Estimates, from a fitted model

Columns: ML-estimated band gap [eV]; ML-estimated fusion temperature [kelvins]; ML-estimated hardness [GPa]; ML-estimated mean atomic volume [Å^3]; ML-estimated coefficient of thermal conductivity [W/(m K)]
In0.3Ga0.7Se 1.70, 1034, 1.36, 25, 3.32
AgAl(SiSe3)2 2.71, 1048, 3.02, 24, 0.72
RbInTe2 1.88, 1044, 0.90, 37, 0.94
Ge0.2Sn0.8S 1.28, 950, 0.97, 24, 0.88
In3AgSe5 1.17, 1204, 1.60, 28, 1.26
In1.77Ga0.23HgSe4 1.45, 1123, 1.57, 28, 1.08
Fe0.98Sb1.02O4 2.54, 1678, 10.4, 11.0, 18.9
K4Zn4SiTe4S4 2.47, 1060, 1.69, 28, 0.77
Tb1.9La0.1Te1.8477S1.1363Br0.005 1.19, 1787, 2.46, 28, 0.95
MgCu2GeTe4 (P3121, #152) 0.99, 963, 2.29, 28, 2.23
Ta2Tl4Te11 0.48, 865, 1.08, 33, 0.86
Zn2WSeS7 2.07, 948, 2.23, 23, 1.80
Cu3Sb0.69Sn0.31S4 0.92, 967, 2.38, 19.6, 2.18
Pr2Zn4Se5S2 1.99, 1400, 2.59, 23, 1.00
BaGd2TiO6 3.71, 2326, 7.5, 14.1, 1.70
CsAsPbO4 3.93, 1094, 2.04, 19.4, 1.06
Sr2CsV3O10 (P4/mmm, #123) 2.84, 1292, 3.92, 16.8, 1.37
NaNd0.95Al0.05O2 4.94, 1967, 4.97, 14.9, 2.39
PrCsS3Zn 3.20, 1457, 2.21, 28, 0.93
BaNb2As2O11 3.37, 1454, 5.3, 14.5, 2.09
Li5BiSe4 (Cmc21, #36) 1.51, 1123, 1.31, 21, 1.04
InBaTeO 1.68, 1335, 2.49, 28, 1.61
Nd0.04Fe0.96P0.08O 0.98, 1550, 7.4, 10.7, 3.18
Nd3MoCl3O6 3.13, 1606, 4.12, 15.7, 1.51
Pbcn CsLi4.5Na0.5MnP4O14 5.39, 1103, 3.52, 12.6, 1.63
Rb3MgAg11GeSe10 1.37, 1012, 1.06, 25, 0.202
SrZr3Se8O23 4.73, 1040, 3.62, 15.3, 1.50
KNb2PO10 3.29, 1283, 5.2, 15.0, 1.86
Al0.9In0.1N (P63mc, #186) 4.95, 2386, 15.6, 10.9, 19.2
Tb0.11Dy0.89TaO4 4.92, 2185, 5.3, 12.4, 2.49
Sm4CuRe3AgO6 1.48, 1854, 8.2, 14.9, 2.38
K4Ti3B6O17 3.54, 1315, 6.7, 12.2, 3.26